solid solution of tantalum in aluminum at a temperature of 700 K by ML-r²SCAN -> grain-boundary segregation free energy ΔG_seg -0.31 eV
Se in Cu at 850 K by ML-r²SCAN -> grain-boundary segregation free energy ΔG_seg -0.78 eV